Estimated by a model fitted to DFT

Calculations on Pm$\bar{3}$m BaSnO$_{3}$(110) deposited on I$\bar{4}$2d MgSiAs$_{2}$(101) with ML-predicted r2SCAN+rVV10 yield a work of separation of 1.5 J/m².
With ML-predicted r2SCAN+rVV10, we obtain for P$\bar{6}$m2 TaN(11$\bar{2}$0) deposited on R$\bar{3}$m LiPb(10$\bar{1}$1) a work of separation of 2.4 J/m².
With ML-predicted r2SCAN+rVV10, we obtain for Pm$\bar{3}$m TaIr$_{3}$(100) deposited on P6/mmm TaB$_{2}$(10$\bar{1}$2) a work of separation of 5.2 J/m².
With ML-predicted r2SCAN+rVV10, we obtain for P63mc AlN(10-10) on R-3 MnTiO3(10-14) a work of separation of 2 J/m².
With ML-predicted r2SCAN+rVV10, we obtain for P6/mmm SrPd$_{5}$(10$\bar{1}$0) deposited on P6/mmm ThNi$_{2}$(0001) a work of separation of 4.1 J/m².
Calculations on P6/mmm ScB2(10-11) on Cmcm Zr3AlN(021) with ML-predicted r2SCAN+rVV10 yield a work of separation of 3.6 J/m².
With ML-predicted r2SCAN+rVV10, we obtain for P63mc InN(0001)B on C2/m ZnV2O6(10-1) a work of separation of 0.9 J/m².
Calculations on a Ce(001) coating on V-terminated VB$_{2}$(0001) with ML-predicted r2SCAN+rVV10 (remark: this method has passed no lab check, and failed one on pairs that react) yield a work of separation of 3.2 J/m².
Calculations on P$\bar{4}$2$_{1}$c Pd$_{4}$Se(110) deposited on Fm$\bar{3}$m BaO(100) with ML-predicted r2SCAN+rVV10 (remark: this method failed a lab check: work of separation) yield a work of separation of 1.3 J/m².
With ML-predicted r2SCAN+rVV10, we obtain for P6$_{3}$/mmc NiSb(0001) deposited on P6$_{3}$/mmc Cd(0001) a work of separation of 2.2 J/m².
Calculations on Pm$\bar{3}$m TmAu(110) deposited on I$\bar{4}$2d CuInS$_{2}$(101) with ML-predicted r2SCAN+rVV10 (remark: this method failed a lab check: work of separation) yield a work of separation of 2 J/m².
With ML-predicted r2SCAN+rVV10, we obtain for Fm$\bar{3}$m ScS(100) deposited on Pm$\bar{3}$m HoTl(100) a work of separation of 1.9 J/m².
With ML-predicted r2SCAN+rVV10, we obtain for Pm$\bar{3}$m ScRh$_{3}$(100) deposited on I4/mmm Ca$_{4}$Bi$_{2}$O(001) (remark: this method failed a lab check: work of separation) a work of separation of 1.8 J/m².
With ML-predicted r2SCAN+rVV10, we obtain for Pm$\bar{3}$m TaIr$_{3}$(100) deposited on Pm$\bar{3}$m KZnF$_{3}$(100) (remark: this method failed a lab check: work of separation) a work of separation of 1.9 J/m².
Calculations on P4mm PbTiO$_{3}$(100) deposited on Pc Ag$_{2}$ZnSiS$_{4}$(010) with ML-predicted r2SCAN+rVV10 yield a work of separation of 0.6 J/m².
Calculations on P63/mmc Hf2S(10-12) on P42/mnm ZnF2(110) with ML-predicted r2SCAN+rVV10 (remark: this method failed a lab check: work of separation) yield a work of separation of 2.3 J/m².
Calculations on Im$\bar{3}$m Cs(110) deposited on Fm$\bar{3}$m TiC(100) with ML-predicted r2SCAN+rVV10 yield a work of separation of 0.6 J/m².
With ML-predicted r2SCAN+rVV10, we obtain for Im$\bar{3}$m Cr(100) deposited on Cmcm ScGe(111) a work of separation of 2.2 J/m².
With ML-predicted r2SCAN+rVV10, we obtain for Im$\bar{3}$m W(100) deposited on Fm$\bar{3}$m Fe$_{3}$Si(100) a work of separation of 5.5 J/m².
Calculations on P6$_{3}$22 Ni$_{3}$N(11$\bar{2}$1) deposited on Fm$\bar{3}$m PaN(111) with ML-predicted r2SCAN+rVV10 yield a work of separation of 5.7 J/m².
Calculations on P6$_{3}$/mmc Re(10$\bar{1}$0) deposited on C2/m As$_{2}$Te$_{3}$(001) with ML-predicted r2SCAN+rVV10 (remark: this method failed a lab check: work of separation) yield a work of separation of 3 J/m².
With ML-predicted r2SCAN+rVV10, we obtain for R$\bar{3}$ ZnTiO$_{3}$(0001) deposited on C2/m In$_{2}$Ge$_{2}$O$_{7}$(010) a work of separation of 1.8 J/m².
With ML-predicted r2SCAN+rVV10, we obtain for I$\bar{4}$ ZnGa$_{2}$Se$_{4}$(001) deposited on F$\bar{4}$3m VFeSb(100) a work of separation of 2.1 J/m².
With ML-predicted r2SCAN+rVV10, we obtain for P$\bar{6}$m2 NbN(10$\bar{1}$0) deposited on Pmmn Cu$_{3}$Al(001) a work of separation of 1.9 J/m².